Surrogate-model predictions for possibly hypothetical materials (not calculations).

When a crystalline Ag₃Ni gate on a-HfSiO₄ is calculated with ML-r2SCAN (remark: a learned potential made the glass; this method failed a lab check), the effective gate work function φm,eff is 4.55 eV.

We ran ML-r2SCAN on a Re₃Fe gate on a-Al₂O₃, with 2 interfacial O atoms per nm² (remark: a learned potential made the glass; this method failed a lab check) and found that its effective gate work function φm,eff is 4.51 eV.

We ran ML-r2SCAN on a Rh₃Nb gate on a-HfO₂ (remark: a learned potential made the glass; this method failed a lab check) and found that its effective gate work function φm,eff is 4.38 eV.

When Y3Ag on amorphous SiO2 is calculated with ML-r2SCAN (remark: a learned potential made the glass; this method failed a lab check), the effective gate work function φm,eff is 3.26 eV.

We ran ML-r2SCAN on a PtW gate on a-Al₂O₃ (remark: a learned potential made the glass; this method failed a lab check) and found that its effective gate work function φm,eff is 4.72 eV.

We ran ML-r2SCAN on a crystalline SrTaN₂ gate on a-HfO₂ (remark: a learned potential made the glass; this method failed a lab check) and found that its effective gate work function φm,eff is 3.42 eV.

We ran ML-r2SCAN on a Ti₃Cu gate on a-Al₂O₃ (remark: a learned potential made the glass; this method failed a lab check) and found that its effective gate work function φm,eff is 3.76 eV.

When CuRe on amorphous SiO2 is calculated with ML-r2SCAN (remark: a learned potential made the glass; this method failed a lab check), the effective gate work function φm,eff is 4.04 eV.